Learned estimates of DFT results for materials that may not exist

SnS monolayer in contact with PdTe2 by ML-r²SCAN+rVV10 → unrelaxed interfacial cleavage energy 0.4 J/m²
HfS2 monolayer in contact with Al(111) by ML-r²SCAN+rVV10 → unrelaxed interfacial cleavage energy 0.5 J/m²
ZrNCl monolayer in contact with VN(100) by ML-r²SCAN+rVV10 → unrelaxed interfacial cleavage energy 0.5 J/m²
Sb2Te3 monolayer in contact with TiN(110) by ML-r²SCAN+rVV10 → unrelaxed interfacial cleavage energy 1.6 J/m²